These calculated values have been blurred a little, so none is exact

1. hafnon, HfSiO4, Sn atom at an interstitial site with charge +4: approximate r2SCAN hopping barrier for long-range diffusion (along [0 0 1]) 1.4 eV
2. HfO2 (space group Pca21), B migration by the interstitial mechanism, polar orthorhombic, charge +3: approximate HSE06 activation energy for migration (along [0 0 1]) 0.96 eV
3. TiO2 (space group P42/mnm), vanadium migration by the interstitial mechanism, rutile, charge +5: approximate r²SCAN (remark: In r2SCAN a form with the displaced host atom further from the guest, or the host further rearranged, lies up to 0.3 eV below the lowest compact form) migration barrier (along [0 0 1]) 0.05 eV
4. Y2O3 (space group Ia-3), vacancy-mediated Cl diffusion, bixbyite, on O's site, paired with a vacancy of O, charge +1: approximate HSE06 (remark: At the highest saddle the closed shell isn't the lowest electronic state; If the spin changes on the way, to 2 unpaired electrons, the barrier in r2SCAN could be as low as 2.29 eV) rate-limiting migration barrier (in all three dimensions) 2.37 eV
5. SiC (space group P63mc), nickel migration by the interstitial mechanism, 4H, charge 0: approximate HSE06 migration barrier (within the (0 0 1) plane) 1.98 eV
6. Al2O3 (space group R-3c), substitutional N on the O sublattice diffusing with a O vacancy carrying total charge -1, corundum: approximate HSE06 (remark: At the highest saddle the closed shell isn't the lowest electronic state) migration barrier (in all three dimensions) 5.3 eV
7. GaAs, P_As bound to a nearest-neighbour As vacancy with charge -1, zinc-blende: approximate HSE06 long-range migration barrier (in all three dimensions) 2.53 eV
8. AlN (space group P63mc), 0 state of interstitial Co atoms, wurtzite, unpaired electrons: 1: approximate r2SCAN (remark: The lowest form's or the saddle's largest moves, in the smaller cell and then in HSE06, add up to over 0.8 Å, so HSE06's value is less sure) migration enthalpy (within the (0 0 1) plane) 1.11 eV
9. HfZrO4 (space group Pc), interstitial beryllium diffusion, ordered ferroelectric, charge +2: approximate HSE06 diffusion barrier (along [1 0 0]) 1.23 eV
10. GaP (space group F-43m), beryllium migration by the vacancy mechanism, zinc-blende, on Ga's site, paired with a vacancy of Ga, charge -4: approximate r2SCAN (remark: The guest and the vacancy have formal charges of one sign, so they may repel, and be kept together only by the definition) kinetic barrier to long-range diffusion (in all three dimensions) 2.09 eV
11. GaN, diffusing Zr interstitials carrying total charge +4, wurtzite: approximate r2SCAN (remark: In r2SCAN a form with the displaced host atom further from the guest, or the host further rearranged, lies up to 0.2 eV below the lowest compact form) migration barrier (within the (0 0 1) plane) 2.01 eV
12. InP (space group F-43m), vacancy-mediated Sn_In (V_In partner), q = -2, zinc-blende: approximate r2SCAN activation energy for migration (in all three dimensions) 1.81 eV